Estimates for ideal, clean interfaces

crystal; method; remark; work of separation [J/m²]
bct In(001) covered by cubic ScAl3(110); surrogate r2SCAN+rVV10; -; 1.85
γ-Ni(100) covered by trigonal HfTe2(0001); surrogate r2SCAN+rVV10; -; 1.5
FeB-type ZrGe(010) covered by cubic HoTe(100); surrogate r2SCAN+rVV10; -; 1.53
cubic TiIr3(100) covered by tetragonal MnIr(112); surrogate r2SCAN+rVV10; -; 4.89
CuPd(110)/LiF(001); surrogate r2SCAN+rVV10; this method failed a lab check: a work of adhesion's change between two substrates; 0.44
NaCl-type TbAs(100) covered by cubic BaMoO3(110); surrogate r2SCAN+rVV10; -; 1.18
Ce(001)/Ta-terminated Ta2B(001); surrogate r2SCAN+rVV10; this method has passed no lab check, and failed one on pairs that react; 3.02
Cmce Ga(001) on Pnma Co2Si(100); surrogate r2SCAN+rVV10; -; 3.86
bct In(101) covered by hexagonal Ta2AlC(0001); surrogate r2SCAN+rVV10; -; 3.28
orthorhombic Cr3C2(001) covered by oP10-CrB4(001); surrogate r2SCAN+rVV10; -; 4.92
R-3 Ba2BiSbO6(10-14) on Imma Zn2SnO4(010) [spinel (110)]; surrogate r2SCAN+rVV10; -; 1.64
R-3m PtCoO2(11-20) on I41md TaAs(001); surrogate r2SCAN+rVV10; -; 4.7
trigonal CaZn2P2(10-11) covered by orthorhombic MoO3(100); surrogate r2SCAN+rVV10; -; 0.79
trigonal Sc2C(10-10) covered by hexagonal Ti(0001); surrogate r2SCAN+rVV10; -; 2.82
orthorhombic Sc2S3(001) covered by cubic LiZn(110); surrogate r2SCAN+rVV10; this method failed a lab check: work of separation; 1.26
Im-3m Nb(100) on Pm-3m NdZn(100); surrogate r2SCAN+rVV10; -; 3.01
P42/nmc Nb4O5(201) on Fm-3m NiSi2(111); surrogate r2SCAN+rVV10; -; 1.74
face-centered cubic Pd(100) covered by tetragonal Hf2Si(211); surrogate r2SCAN+rVV10; -; 5.21
cubic K2O(110) covered by C54 RuAl2(111); surrogate r2SCAN+rVV10; -; 1.34
B3 AlSb(100) covered by B1 HoS(100); surrogate r2SCAN+rVV10; this method failed a lab check: work of separation; 1.08
body-centered cubic W(111) covered by orthorhombic Ni3B(010); surrogate r2SCAN+rVV10; -; 5.47
hexagonal Ti(10-10) covered by CuAu-I-type MnPt(101); surrogate r2SCAN+rVV10; -; 4.51
cubic GeTe(100) covered by rhombohedral B6P(0001); surrogate r2SCAN+rVV10; -; 2.25
Pb(111)/Sn-terminated Ti2SnC(0001); surrogate r2SCAN+rVV10; this method has passed no lab check, and failed one on pairs that react; 1.14
orthorhombic BaPdS2(010) covered by cubic AuZn(100); surrogate r2SCAN+rVV10; this method failed a lab check: work of separation; 1.09
orthorhombic SrZnO2(001) covered by orthorhombic PdSi(011); surrogate r2SCAN+rVV10; this method failed a lab check: work of separation; 1.76
tetragonal Pb2ZrTiO6(100) [perovskite (110)] covered by full-Heusler Co2MnAl(100); surrogate r2SCAN+rVV10; this method failed a lab check: work of separation; 2.13
Fm-3m Cu(100) on Pmn21 Cu2CdSiS4(110); surrogate r2SCAN+rVV10; this method failed a lab check: work of separation; 1.08
Fm-3m VH2(111) on P6/mmm YSi2(11-20); surrogate r2SCAN+rVV10; -; 1.6
Au(001)/CoSi(001); surrogate r2SCAN+rVV10; this method has passed no lab check, and failed one on pairs that react; 2.53
Pm-3m RuAl(111) on P21/m Pt6Si5(001); surrogate r2SCAN+rVV10; -; 5.84
Li(110)/ZrC(001); surrogate r2SCAN+rVV10; this method has passed no lab check, and failed one on pairs that react; 1.6